Formula & Symmetry & Theory & Result \\
\hline
LuLiSn & P63mc & ML-r²SCAN & Poisson's coefficient ν 0.176 \\
Ba2InF7 & P21/c & ML-r²SCAN & m*_DOS,h 22.7 m₀ \\